# Predictions of a model fitted to DFT for real and hypothetical materials (not calculations)

At the ML-HSE06 level, Ge3TiNb4O12N4 (P1, triclinic) shows an electronic permittivity of 5.38.
According to ML-r²SCAN, Ta3Nb3N10 (Cmcm, orthorhombic) has an electronic permittivity of 11.0.
At the ML-r²SCAN level, AlGeSiP (Pmc2_1, orthorhombic) shows an electronic permittivity by r2SCAN of 10.4.
According to ML-HSE06, Sr5Ru2N7 (P-1, triclinic) has an electronic permittivity of 6.52.
At the ML-r²SCAN level, Ag3AsSe3 (R3c, rhombohedral) shows an electronic permittivity by r2SCAN of 9.0.
At the ML-HSEsol level, NaMgBS3 (Cc) shows an electronic permittivity of 3.63.
At the ML-HSE06 level, Ba2ZrNiO6 (C2/m) shows an electronic permittivity of 5.59.
At the ML-r²SCAN level, Rb2I2Br5 (P-1, triclinic) shows an electronic permittivity by r2SCAN of 4.40.